At the ML-r2SCAN+rVV10 shifted to the HSE06 gap level, C₆H₆CrAs₄Ge₂ (space group P2₁2₁2₁) shows a refractive index n_c at 589 nm of 2.68.

At the ML-r2SCAN+rVV10 shifted to the HSE06 gap level, Tl2RuBr4I2 (space group C2/m) shows a refractive index n_c at 589 nm of 2.89.